Surrogate-model predictions

I4/mcm Ta2B(001) on Pm-3m SrZrO3(100) by estimated r2SCAN+rVV10 (remark: this method failed a lab check: work of separation) => work of separation W_sep 2.73 J m⁻²
P213 PdGa(111) on Cmcm TiSi2(010) by estimated r2SCAN+rVV10 => work of separation W_sep 3.29 J m⁻²
Fd-3m ZrW2(100) on Im-3m Ir3Ge7(100) by estimated r2SCAN+rVV10 => work of separation W_sep 4.22 J m⁻²
film of Pa-3 palladium diarsenide (100) on R-3m KNdS2(10-14) by estimated r2SCAN+rVV10 (remark: this method failed a lab check: work of separation) => work of separation W_sep 0.63 J m⁻²
film of P63/mcm Nb5N6(0001) on P-31m lead metaantimonate (11-20) by estimated r2SCAN+rVV10 (remark: this method failed a lab check: work of separation) => work of separation W_sep 3.43 J m⁻²
film of P63/mmc titanium(10-10) on P63/mmc hafnium(10-11) by estimated r2SCAN+rVV10 => work of separation W_sep 3.92 J m⁻²
P2/c LuTaO4(010) on P63mc BeO(10-10) by estimated r2SCAN+rVV10 => work of separation W_sep 0.63 J m⁻²
Im-3m Ta(111) on P-31c Ti3O(0001) by estimated r2SCAN+rVV10 => work of separation W_sep 4.41 J m⁻²
film of Pm-3m YPd3(100) on Pnma nickel monosilicide (111) by estimated r2SCAN+rVV10 => work of separation W_sep 3.84 J m⁻²
film of P63/mmc AlTi4N3(0001) on Fm-3m yttrium dihydride (110) by estimated r2SCAN+rVV10 => work of separation W_sep 2 J m⁻²
film of P-3m1 titanium disulfide (0001) on P-3m1 MgAl2C2(0001) by estimated r2SCAN+rVV10 => work of separation W_sep 1.44 J m⁻²
Fe(110) on TiO2(100) (rutile structure) by estimated r2SCAN+rVV10 (remark: this method failed a lab check: a work of adhesion's change between two substrates) => work of separation W_sep 1.59 J m⁻²
film of Pm-3m TbMg(110) on Cmcm titanium disilicide (021) by estimated r2SCAN+rVV10 => work of separation W_sep 2.47 J m⁻²
film of Pm-3n Mo3Ga(111) on Pbcn MgTe2O5(010) by estimated r2SCAN+rVV10 (remark: this method failed a lab check: work of separation) => work of separation W_sep 2.15 J m⁻²
film of C2/m tantalum diantimonide (10-1) on P21/c molybdenum dioxide (010) by estimated r2SCAN+rVV10 => work of separation W_sep 0.7 J m⁻²
film of Fm-3m dirhodium phosphide (110) on P21/c strontium pyroborate (001) by estimated r2SCAN+rVV10 (remark: this method failed a lab check: work of separation) => work of separation W_sep 1.06 J m⁻²
film of Fm-3m cobalt disilicide (110) on Pm-3m TmTl(111) by estimated r2SCAN+rVV10 => work of separation W_sep 2.6 J m⁻²
film of Pm-3m TiRu(100) on P63/mmc lutetium(10-11) by estimated r2SCAN+rVV10 => work of separation W_sep 4.77 J m⁻²
zirconium(0001)/yttrium oxyfluoride (0001) (rhombohedral oxyfluoride structure) interface by estimated r2SCAN+rVV10 (remark: this method failed a lab check: a work of adhesion's change between two substrates) => work of separation W_sep 0.84 J m⁻²
film of Pm-3m neodymium hexaboride (111) on P-6m2 tungsten mononitride (0001) by estimated r2SCAN+rVV10 => work of separation W_sep 4.76 J m⁻²
film of Ccce AuSn4(110) on P-3m1 magnesium bromide (0001) by estimated r2SCAN+rVV10 (remark: this method failed a lab check: work of separation) => work of separation W_sep 0.19 J m⁻²
film of P4/mmm TiAlN2(110) [rock salt (100)] on Fm-3m Co2FeAl(111) by estimated r2SCAN+rVV10 => work of separation W_sep 2.66 J m⁻²
film of P63/mmc scandium monotelluride (10-10) on Fm-3m triiron silicide (111) by estimated r2SCAN+rVV10 => work of separation W_sep 1.54 J m⁻²
film of I4/m Ti5Te4(100) on Pm-3m TmTl(110) by estimated r2SCAN+rVV10 => work of separation W_sep 1.15 J m⁻²
film of Ccce AuSn4(001) on F-43m aluminum antimonide (110) by estimated r2SCAN+rVV10 (remark: this method failed a lab check: work of separation) => work of separation W_sep 0.74 J m⁻²
film of Fd-3m MgCu2(100) on Pm-3m MgPd(100) by estimated r2SCAN+rVV10 => work of separation W_sep 2.99 J m⁻²
film of Fm-3m Co2FeAl(100) on P42/mnm molybdenum dioxide (100) by estimated r2SCAN+rVV10 => work of separation W_sep 1.96 J m⁻²
P6/mmm TaB2(0001) on P-3c1 Mg4Ta2O9(0001) by estimated r2SCAN+rVV10 (remark: this method failed a lab check: work of separation) => work of separation W_sep 2.24 J m⁻²
film of Pm-3n Mo3Ge(100) on P42/mnm tantalum dioxide (110) by estimated r2SCAN+rVV10 => work of separation W_sep 2.43 J m⁻²
P42/mnm MgH2(110) on P63/mmc Sc2O2S(0001) by estimated r2SCAN+rVV10 => work of separation W_sep 0.76 J m⁻²
film of Pm-3n Nb3Pt(111) on P-31m InSiTe3(0001) by estimated r2SCAN+rVV10 (remark: this method failed a lab check: work of separation) => work of separation W_sep 2.7 J m⁻²
film of Fm-3m silver(110) on Cmcm CaAg(111) by estimated r2SCAN+rVV10 => work of separation W_sep 1.72 J m⁻²